cubic ScSb(100)/cubic CaS(100) was studied in ML-r2SCAN+rVV10 with HSE06 band edges (remark: this method failed a lab check), where its Schottky barrier Φn equals 1.23 eV. CuAl2Se4O16 (C2/c) was studied in ML-r2SCAN and HSE06, where its ε∞ equals 2.79. Mg(0001)/In2O3(0001) (corundum structure) was studied in ML-r2SCAN+rVV10 (remark: this method failed a lab check), where its work of separation W_sep equals 2.16 J m-2. N4H8Cl3GaO (P21/m) was studied in ML-r2SCAN+rVV10, where its enthalpy of formation equals -0.80 eV atom⁻¹. La4Ge3S12 (R3c) was studied in ML-r2SCAN (remark: without LO-TO splitting), where its highest optical phonon frequency at Γ equals 412 cm⁻¹. sodium copper hafnium selenide (NaCuHfSe3) (Pnma) was studied in ML-HSE06, where its estimated Eg equals 1.16 eV. In at the Zn position (InZn) in zinc selenide (ZnSe) (F-43m) was studied in ML-r2SCAN with HSE06 band edges (remark: further charges may be stable), where its charge-state transition level (+/0) referenced to the VBM equals 2.38 eV. tantalum manganese molybdenum oxide (TaMn2MoO6) (C222) was studied in ML-r2SCAN and PBEsol+U, where its static dielectric constant ε0 equals 23.6. Within an ML model of a dielectric-dependent hybrid with spin–orbit coupling, a Ba0.5Pb0.5Hf0.25Sn0.75O3/LaScO3 heterostructure, (001) orientation, at the in-plane lattice constant of BaTiO3 (remark: this method failed a lab check) is found to have a conduction band step from Ba0.5Pb0.5Hf0.25Sn0.75O3 to LaScO3 of 1.98 eV. Within ML-r2SCAN+U and HSE06, FeS (I4mm) is found to have an ε∞ of 7.89. Within ML-r2SCAN+rVV10, iron silicide (FeSi4) (P4/mcc) is found to have an estimated Eg of 0.00 eV. titanium indium antimonide (Ti10In3Sb3) (P-62m) was studied in ML-r2SCAN, where its bare plasma frequency ωpl equals 1.91 eV. Within ML-r2SCAN+rVV10, amorphous Sn47In25Ga17Zn11 oxide (remark: a learned potential made the glass) is found to have a dens. of 6.43 g/cm³. bilayer ZrGeTe4 was studied in ML-r2SCAN+rVV10 (remark: this method failed a lab check), where its ideal work of separation equals 0.347 J m-2. Within ML-HSE06 with spin–orbit coupling, an InP0.5As0.5/In0.4375Ga0.5625As0.8125P0.1875 heterostructure, (001) orientation, at the in-plane lattice constant of GaAs (remark: this method failed a lab check) is found to have a conduction band step from InAs0.5P0.5 to In0.4375Ga0.5625As0.8125P0.1875 of 0.14 eV. Co80P9Si7Zr4 metallic glass was studied in ML-r2SCAN (remark: a learned potential made the glass; the modulus is about 15% above a fully relaxed glass's), where its modulus of elasticity in tension equals 160 GPa. CsLi2SiF7 (P4/mbm) was studied in ML-r2SCAN, where its electron effective mass m* equals 0.59 m_0. Within ML-HSE06 on a learned potential's paths, B diffusing interstitially in Pb2B2O5 (P1) (ion charge: 2, path: the easiest) is found to have a migration barrier Em of 0.86 eV. Within ML-RPBE, a (010)-oriented surface of magnesium copper hydride (Mg2Cu10H) (Cmm2) is found to have a H adsorption energy (RPBE) of -0.18 eV. a Ge0.96875Si0.03125/AlAs heterostructure, (001) orientation, at the in-plane lattice constant of GaSb was studied in ML-HSE06 with spin–orbit coupling (remark: this method failed a lab check), where its valence band step from AlAs to Si0.03125Ge0.96875 equals 1.02 eV. SrLaS2F (P4/nmm) was studied in ML-r2SCAN, where its electron effective mass m* equals 0.45 m_0. YMg3P3 (P-31m) was studied in ML-r2SCAN and r2SCAN+rVV10, where its static dielectric constant ε0 equals 18.0. a crystalline Ba3Pd/a-ZrO2 stack was studied in ML-r2SCAN (remark: a learned potential made the glass), where its work of adhesion Wad for rigid separation equals 2.84 J m-2. Within ML-HSE06, Sr4Bi2Te (I-42d) is found to have an estimated Eg of 1.57 eV.